A fitted model's guesses for known or invented materials (not first-principles results):

Within ML-r2SCAN with HSE06 band edges, the point defect Cr_Ge in trigonal K2GeF6 (remark: further charges may be stable) is found to have a transition level above valence band (0/-1) of 5.01 eV.